Formula  Symmetry  Case  Method  Remark  Result
Ni  -  Mg at infinite dilution  ML-DFT-r2SCAN  -  dissolution energy from the elemental solute 0.0 eV
tetragonal NdOBr (001)/scheelite-type CaZnF4 (001)  -  -  ML-r2SCAN+rVV10 with HSE06 band edges  4f levels left out  barrier height for holes going from NdOBr to CaZnF4 2.7 eV
LiVO(P2O7)  P21/c  V and Li on each other's sites, charge: 0  ML-DFT-r2SCAN  -  formation energy of a close antisite pair 2.4 eV
monolayer ZrNCl on CoSi2(110)  -  -  ML-r2SCAN+rVV10 with HSE06 band edges  this method failed a lab check  Schottky barrier to the conduction band 0.3 eV